{"formula": "SrCaMg5O7", "sg": "Pc", "xc": "ML-HSE06", "sub-gap reflectivity R": 0.077}
{"formula": "In2GeS", "sg": "I-42d", "xc": "ML-HSE06", "sub-gap reflectivity R": 0.288}
{"formula": "Ni2TiO(PO4)2", "sg": "Pmmm", "xc": "ML-r2SCAN", "sub-gap reflectivity R": 0.102}
{"formula": "Ba2CaBN3", "sg": "P4/mmm", "xc": "ML-HSE06", "sub-gap reflectivity R": 0.145}
{"formula": "Li5GaF8", "sg": "P21/m", "xc": "ML-HSE06", "sub-gap reflectivity R": 0.0277}
{"formula": "GaOI2", "sg": "C2", "xc": "ML-r2SCAN and r2SCAN+rVV10", "sub-gap reflectivity R": 0.131}
{"formula": "BiMnPa2O8", "sg": "I-4", "xc": "ML-r2SCAN", "sub-gap reflectivity R": 0.200}
{"formula": "MgTi2O2(AsO4)2", "sg": "P21/c", "xc": "ML-r2SCAN", "sub-gap reflectivity R": 0.104}